Approximate values from a learned model for materials that may not exist:

At the ML-r²SCAN level, monoclinic Cu2ZnGeTeSe3 [C2/c, no. 15] shows a static permittivity of 15.4.

At the ML-HSE06 level, the (114) surface of tetragonal CuIn3P2S2 [P-4m2, no. 115] (from the bulk band edges) shows an ionization energy of 5.51 eV.

According to ML-r²SCAN with HSE06's shift, amorphous In31Se44Sb25 (remark: a learned potential made the glass; this method failed a lab check) has an estimated Tauc gap of 0.65 eV.

According to ML-r²SCAN, the (10-11) surface of hexagonal Ag3GaS3 [P63/m, no. 176] has an ionization energy of 5.62 eV.

At the ML-r²SCAN level, monoclinic Bi2Ti3O9 [C2/c, no. 15] shows a bulk modulus of 126 GPa.

According to ML-r²SCAN with HSE06 band edges, interstitial Mg in SrMg2As2 [P-3m1] (remark: further charges may be stable) has a transition level above valence band (+1/0) of 1.86 eV.

At the ML-r²SCAN level, ZnGa2TiO6 [R3] shows an energy of formation of -2.34 eV/atom.

At the ML-r²SCAN+rVV10 level, MgAlSbSe [Pca21] (remark: without LO-TO splitting) shows a top optical phonon of 352 cm-1.